Y2Ni2Mn15 [R-3m], Mn and Ni on each other's sites, charge: 0 by ML-DFT-r2SCAN -> swap energy ΔE_swap for two nearby atoms 0.25 eV
Cd4Sb2O [I4/mmm], Cd/Sb site exchange, charge: 0 by ML-r2SCAN+rVV10 -> swap energy ΔE_swap for two nearby atoms 1.68 eV
Tl3Ag2H5Pd15 [Pm-3m], Pd/Tl site exchange, charge: 0 by ML-DFT-r2SCAN -> swap energy ΔE_swap for two nearby atoms 1.61 eV
Si5Ge10Pd18 [P21/m], Pd/Ge site exchange, charge: 0 by ML-DFT-r2SCAN -> swap energy ΔE_swap for two nearby atoms 1.00 eV